At the ML-r2SCAN+rVV10 level, MgRuSe<sub>4</sub>(010) [Pna2<sub>1</sub>] (from the bulk band edges) shows a VBM depth below vacuum of 5.1 eV.
At the ML-r²SCAN level, LiCuHfSe3 [Pnma] (at 300 K) shows a lattice thermal conductivity without isotope scattering of 1.7 W/m-K.
At the ML-r²SCAN level, SnPu<sub>2</sub>O<sub>6</sub> [P-3m1] shows an effective mass (holes) of 5 m0.
At the ML-r2SCAN+rVV10 level, Bi<sub>5</sub>AsTe<sub>4</sub>(110) [I4/mmm] shows a work function of 4.2 eV.
At the ML-HSE06 level, amorphous TiAlSe (atomic ratio Ti:Al:Se = 15:10:75) (remark: a learned potential made the glass) shows a predicted bandgap energy with band tails omitted of 1.9 eV.
According to ML-r2SCAN+rVV10, amorphous Ti85Nb15 oxide (remark: a learned potential made the glass) has an elastic modulus (E) of 115 GPa.
According to ML-HSE06 with spin–orbit coupling, the interface of Hg<sub>0.125</sub>Mg<sub>0.875</sub>S<sub>0.875</sub>Te<sub>0.125</sub> with MgS<sub>1−x</sub>Te<sub>x</sub> (x = 0.0625) grown on Ge(110) (remark: this method failed a lab check) has a band offset VBM(Hg<sub>0.125</sub>Mg<sub>0.875</sub>S<sub>0.875</sub>Te<sub>0.125</sub>) − VBM(MgS<sub>0.9375</sub>Te<sub>0.0625</sub>) of 0.3 eV.
According to ML-r2SCAN, without spin-orbit coupling, over all directions, K<sub>7</sub>Rb<sub>4</sub>Bi<sub>3</sub>P<sub>2</sub>Au<sub>4</sub> [P6<sub>3</sub>/mmc] has an electron band mass of 0.3 m0.